Formula & Symmetry & System & Functional & Remark & Result \\
\hline
Ga$_2$As$_8$Sb$_9$Se$_{81}$ glass (at.%) & - & - & an ML model of a learned potential & - & ρ$_{mass}$ 4.44 g/cm^3 \\
K4MgP14 & C2/c & O on P's site, in the growth that favours it most & ML-r2SCAN with HSE06 band edges & further charges may be stable & formation energy (E$_F$ = E$_g$/2) 2.08 eV \\
Zn2CrSbO6 & R3 & - & ML-r²SCAN & - & m$_h$* 5.2 m0 \\
N5 Sc1 W2 & P-3 & neutral vacancy on the nitrogen sublattice, under nitrogen-rich conditions & ML-r²SCAN & - & E$_f$ 1.84 eV \\
Cl1 Er1 Se1 & P4/nmm & - & ML-r²SCAN & - & m$_h$* 0.54 m0 \\
Li4CrSbO6 & P21 & - & ML-r2SCAN+U & - & ΔE$_f$ -2.21 eV/atom \\
BaLa7Ta2Ni6O24 & Amm2 & - & ML-r2SCAN+U & - & estimated energy gap 0.00 eV \\
Co5Au2Si2 & I4/mmm & - & ML-r²SCAN & - & shear modulus G 57 GPa \\
Ag1 Cl1 Cs1 K1 Se1 & Cmc2$_1$ & calculated at 300 K & ML-r2SCAN+rVV10 & - & isotopically pure lattice thermal conductivity 0.58 W/(m K) \\
Ca1 O3 Pd1 & P2$_1$/m & - & ML-r2SCAN and r2SCAN+rVV10 & - & static dielectric constant κ 13.9 \\
Al$_{28}$Ge$_{32}$Se$_{22}$S$_{18}$ glass (at.%) & - & - & ML-r2SCAN with HSE06's shift & a learned potential made the glass; this method failed a lab check & estimated E$_g$ (Tauc) 1.48 eV \\
HfO$_2$–Al$_2$O$_3$–Nb$_2$O$_5$ glass (62.1 mol% HfO$_2$, 29.7 mol% Al$_2$O$_3$, 8.3 mol% Nb$_2$O$_5$) & - & - & ML-r2SCAN with HSE06's shift & a learned potential made the glass; this method failed a lab check & estimated E$_g$ (Tauc) 4.45 eV \\
MoO3 & P21/c & (100) surface, from the bulk band edges & ML-HSE06 & - & ionisation energy 9.16 eV \\
Ni1 Pt2 Ta6 & P-62m & - & ML-r²SCAN & - & shear modulus G 94 GPa \\
PtSn on 6H-SiC(0001) & - & - & ML-r²SCAN & - & interfacial energy 1.35 J/m² \\
Fm-3m Al(111) on Pnma Ca3SiO(100) & - & - & ML-r2SCAN+rVV10 & this method failed a lab check & work of separation W$_{sep}$ 1.03 J/m² \\